These calculated values have been blurred a little, so none is exact.

The entry for the complex formed by the In vacancy and interstitial H (V_{In}–H_{i}) in cubic In2O3 records the approximate HSE06 binding energy (positive if they attract) (between neutral defects) as 2.47 eV.
Approximate HSE06 | the complex formed by B on a lattice site and interstitial H (B_{Ge}–H_{i}) in α-Ge | binding energy (positive if they attract) (between neutral defects) | about 1.17 eV
Approximate HSE06 predicts the binding energy (positive if they attract) (between neutral defects) for the complex formed by Ca incorporated on the Al sublattice and Ca incorporated on the Al sublattice (Ca_{Al}–Ca_{Al}) in α-Al2O3 (R-3c) to be 0.68 eV.
Result for the complex formed by N incorporated on the O sublattice and the O vacancy (N_{O}–V_{O}) in bixbyite In2O3 (Ia-3), approximate HSE06 level, binding energy (positive if they attract) (between neutral defects): 1.76 eV.
Within the approximate HSE06 approximation, the binding energy (positive if they attract) (between neutral defects) for the complex formed by Si incorporated on the In sublattice and interstitial F (Si_{In}–F_{i}) in bixbyite In2O3 (remark: Si_In–F_i(0) is lower with its parts further apart; Si_In–F_i can rearrange into a lower defect; F_i can rearrange into a lower defect) takes the value 1.90 eV.
The approximate HSE06 value of the binding energy (positive if they attract) (between neutral defects) for Se on Si's site next to interstitial N in diamond cubic Si (Fd-3m) is about 2.02 eV.
Based on approximate HSE06, the binding energy (positive if they attract) (between neutral defects) for the complex formed by Sr incorporated on the Hf sublattice and Zr incorporated on the Hf sublattice (Sr_{Hf}–Zr_{Hf}) in monoclinic HfO2 (P21/c) (remark: the host may rearrange around Sr_Hf(0)) is estimated at -0.62 eV.
Turning to the complex formed by Al on a lattice site and B on a lattice site (Al_{C}–B_{C}) in diamond (C), the approximate HSE06 binding energy (positive if they attract) (between neutral defects) amounts to about 2.6 eV.
If approximate HSE06 is used for the complex formed by O incorporated on the N sublattice and Si incorporated on the Ga sublattice (O_{N}–Si_{Ga}) in wurtzite GaN (P63mc), the resulting binding energy (positive if they attract) (between neutral defects) is -0.56 eV.
As for the complex formed by Al incorporated on the In sublattice and Zn incorporated on the In sublattice (Al_{In}–Zn_{In}) in bixbyite In2O3, the binding energy (positive if they attract) (between neutral defects) with approximate HSE06 comes out at 0.36 eV.
Modelling the complex formed by S incorporated on the C sublattice and the Si vacancy (S_{C}–V_{Si}) in 4H-SiC (P63mc) (remark: S_C–v_Si can rearrange into a lower defect; v_Si can rearrange into a lower defect) with approximate HSE06, one finds that the binding energy (positive if they attract) (between neutral defects) is about 6.19 eV.
The approximate HSE06 data give the binding energy (positive if they attract) (between neutral defects) for the complex formed by As incorporated on the Si sublattice and Sc incorporated on the Si sublattice (As_{Si}–Sc_{Si}) in 4H-SiC as about 3.27 eV.
Approximate HSE06 puts the binding energy (positive if they attract) (between neutral defects) for the complex formed by Al incorporated on the Zr sublattice and Si incorporated on the Hf sublattice (Al_{Zr}–Si_{Hf}) in HfZrO4 (Pc, alloy with ordered site occupancy) at 1.08 eV.
In the approximate HSE06 description of the complex formed by F incorporated on the O sublattice and Si incorporated on the Zn sublattice (F_{O}–Si_{Zn}) in B4 ZnO, the binding energy (positive if they attract) (between neutral defects) is -1.3 eV.
Modelling the complex formed by a Ga-on-As antisite and N incorporated on the As sublattice (Ga_{As}–N_{As}) in zinc-blende GaAs with approximate HSE06, one finds that the binding energy (positive if they attract) (between neutral defects) is 0.65 eV.
According to approximate HSE06, the binding energy (positive if they attract) (between neutral defects) for the complex formed by Sr incorporated on the Zr sublattice and Ta incorporated on the Zr sublattice (Sr_{Zr}–Ta_{Zr}) in monoclinic ZrO2 (remark: the host may rearrange around Sr_Zr(0)) equals about 3.4 eV.
